{"compound": "glassy Si0.61Y0.28Nb0.11Ox", "method": "ML-r2SCAN with HSE06's shift", "remark": "a learned potential made the glass; this method failed a lab check", "predicted optical band gap (Tauc) [eV]": 4.82}
{"compound": "glassy silicon aluminum oxynitride (Si0.51Al0.49O0.185N1.047)", "method": "ML-r2SCAN with HSE06's shift", "remark": "a learned potential made the glass; this method failed a lab check", "predicted optical band gap (Tauc) [eV]": 4.51}
{"compound": "glassy Te0.44Si0.28Ge0.28", "method": "ML-r2SCAN with HSE06's shift", "remark": "a learned potential made the glass; this method failed a lab check", "predicted optical band gap (Tauc) [eV]": 0.70}
{"compound": "glassy Si0.41B0.23La0.19Al0.17Ox", "method": "ML-r2SCAN with HSE06's shift", "remark": "a learned potential made the glass; this method failed a lab check", "predicted optical band gap (Tauc) [eV]": 6.61}
{"compound": "glassy Si0.53Sr0.24Al0.23Ox", "method": "ML-r2SCAN with HSE06's shift", "remark": "a learned potential made the glass; this method failed a lab check", "predicted optical band gap (Tauc) [eV]": 6.36}
{"compound": "glassy Sn0.31In0.26Hf0.22Ga0.21Ox", "method": "ML-r2SCAN with HSE06's shift", "remark": "a learned potential made the glass; this method failed a lab check", "predicted optical band gap (Tauc) [eV]": 3.02}
{"compound": "amorphous Ge63S17Se10Te10", "method": "ML-r2SCAN with HSE06's shift", "remark": "a learned potential made the glass; this method failed a lab check", "predicted optical band gap (Tauc) [eV]": 0.46}
{"compound": "glassy Si0.65Ge0.21Mg0.14Ox", "method": "ML-r2SCAN with HSE06's shift", "remark": "a learned potential made the glass; this method failed a lab check", "predicted optical band gap (Tauc) [eV]": 5.52}
{"compound": "glassy Al0.93Hf0.07Ox", "method": "ML-r2SCAN with HSE06's shift", "remark": "a learned potential made the glass; this method failed a lab check", "predicted optical band gap (Tauc) [eV]": 5.87}
{"compound": "glassy silicon aluminum barium oxynitride (Si0.71Al0.22Ba0.07O0.799N0.681)", "method": "ML-r2SCAN with HSE06's shift", "remark": "a learned potential made the glass; this method failed a lab check", "predicted optical band gap (Tauc) [eV]": 5.12}
{"compound": "glassy Al0.64Si0.31Ba0.05Ox", "method": "ML-r2SCAN with HSE06's shift", "remark": "a learned potential made the glass; this method failed a lab check", "predicted optical band gap (Tauc) [eV]": 6.09}
{"compound": "glassy Te0.62As0.25Ge0.13", "method": "ML-r2SCAN with HSE06's shift", "remark": "a learned potential made the glass; this method failed a lab check", "predicted optical band gap (Tauc) [eV]": 0.67}